Neural-network predictions for real and hypothetical materials (not first-principles results):

crystal  space group  system  method  remark  result
Bi3 Sb5 Ti1(20-1) slab  P-1  -  ML-RPBE  -  WF 4.1 eV
As1 Nd3 S14 Si2  I4_1/amd  neutral S monovacancy, S-rich regime  ML-DFT (r2SCAN)  -  E_f 0.7 eV
Na6MgAl4CrO12  Pc  -  ML-r2SCAN+U+rVV10  -  shear modulus G 40 GPa
PrU2O6  P-3m1  -  ML-DFT (r2SCAN)  -  bulk resistivity at room temperature 64 μΩ cm
Pd(001) on SiC(10−10) (4H structure)  -  -  ML-r2SCAN+rVV10 with HSE06 band edges  -  Schottky barrier Φn 2.0 eV
HfRh2Pd  P4/mmm  -  ML-DFT (r2SCAN)  -  ΔEf -0.8 eV per atom
Ge1 Ni4(121) slab  I4/m  -  ML-RPBE  -  RPBE adsorption energy of CO -1.6 eV
Mg3 O10 W2  P2_1/c  -  ML-DFT (r2SCAN)  -  effective mass of electrons 7 m₀
Ag2 Ce1 S3  Cmmm  -  ML-DFT (r2SCAN)  -  predicted energy gap 0.3 eV
ZrIr2/AlN(0001)  -  -  ML-r2SCAN with HSE06 band edges  this method failed a lab check  Schottky barrier Φn 3.1 eV
Al16 Hf6 Rh7(111) slab  Fm-3m  -  ML-r2SCAN+rVV10  -  surface formation energy 2.1 J m-2
Ba2 O9 P2 Te1  P-1  N substituting for O  ML-r2SCAN with HSE06 band edges  further charges may be stable  charge-state transition level (0/-1) referenced to the VBM 1.6 eV
CaSnO3–K0.5Ag0.5TaO3 heterointerface, strained to NdGaO3 (001)  -  -  an ML model of a dielectric-dependent hybrid + SOC  this method failed a lab check  conduction band lineup (second layer measured from the first layer) -0.8 eV
langbeinite-type Rb2Ca2(SO4)3  -  -  ML-hybrid DFT (HSE06)  -  predicted energy gap 7.3 eV
Ba1 Ni3 O12 Os2 Ra2  P2_12_12_1  -  ML-r2SCAN+U and HSE06  -  electronic part of the relative permittivity (εel) 5.3
Hf3 Lu2 Si4  P2/m  -  ML-DFT (r2SCAN)  -  plasma frequency 2.8 eV
Mg3 S2 Se3 Zn2  P2_1  300 K  ML-DFT (r2SCAN)  -  phonon thermal conductivity of the isotopically pure crystal 10 W/mK
In0.0625Al0.9375As/Si0.40625Ge0.59375 on InP(110)  -  -  ML-HSE06 + SOC  this method failed a lab check  conduction band lineup (second layer measured from the first layer) -0.6 eV
Be17 Mn2 Si4 Sr1  I4/mmm  -  ML-DFT (r2SCAN)  -  bulk resistivity at room temperature 33 μΩ cm
Al1 La2 P5 Sr3  C2/c  -  ML-r2SCANh  -  predicted energy gap 1.4 eV
As3 O3 P1 Sc8  R-3m  -  ML-DFT (r2SCAN)  -  predicted energy gap 0.0 eV
Co1 In1 O4 Pb1  Imma  -  ML-DFT (r2SCAN)  -  hole effective mass 1.7 m₀
3C-Ag  -  dilute-limit Bi incorporation  ML-DFT (r2SCAN)  -  heat of solution with respect to the pure elemental solute 0.6 eV
amorphous Sb24Si36Se28Te12  -  -  ML-r2SCAN+rVV10  a learned potential made the glass  density (d) 4.3 g/cm³
Si5PdPt10  P-6m2  (20-21) surface  ML-r2SCAN+rVV10  -  WF 5.2 eV
Nb-Sc-O-N glass (cation ratio Nb:Sc = 66:34, N/(N+O) = 0.79)  -  -  ML-r2SCAN+rVV10  a learned potential made the glass  modulus of elasticity 147 GPa
crystalline Ti3MoN4 on amorphous Al2O3  -  -  ML-DFT (r2SCAN)  a learned potential made the glass  unrelaxed interfacial separation energy per unit area 1.3 J m-2
Pb-Al-O-N glass (cation ratio Pb:Al = 51:49, N/(N+O) = 0.44)  -  -  ML-r2SCAN with HSE06's shift  a learned potential made the glass; this method failed a lab check  predicted optical gap E_opt from Tauc extrapolation 2.7 eV
RbMgAlAs2  P2/m  temperature: 300  ML-DFT (r2SCAN)  -  isotopically pure average lattice thermal conductivity at room temperature (r2SCAN, BTE) 4 W/mK
O4 Sc1 Ta1  P-42_1m  migration of the Sc vacancy, ion charge: 2, path: the easiest  ML-HSE06 on a learned potential's paths  -  migration barrier 2.3 eV
Zn2Ga2O5  Imm2  temperature: 300  ML-DFT (r2SCAN)  -  isotopically pure average lattice thermal conductivity at room temperature (r2SCAN, BTE) 18 W/mK
β-Al0.75In0.25GaO3/β-Al1.25In0.25Ga0.5O3 on β-Al1.5In0.25Ga0.25O3(010)  -  -  an ML model of a dielectric-dependent hybrid + SOC  this method failed a lab check  valence band lineup (first layer measured from the second layer) 0.2 eV